Surrogate-model predictions

ML-DFT-HSE06 predicts that a substitutional C impurity at the As site next to Ni in an interstitial position in CuAu-type In₀.₅Ga₀.₅As (chemically ordered alloy) (remark: shallow levels aren't counted) has a (0/-1) charge transition level above the VBM of 0.43 eV.